Machine-learning estimates, not calculations

[estimated r2SCAN+rVV10] YbIn (111) (Pm-3m)/Ni2In3 (10-10) (P-3m1) junction: work of separation per unit area = 2.46 J m-2
[estimated r2SCAN+rVV10] Ni3Ge (111) (Pm-3m)/Ca2ZnN2 (001) (I4/mmm) junction (remark: this method failed a lab check: work of separation): work of separation per unit area = 1.22 J m-2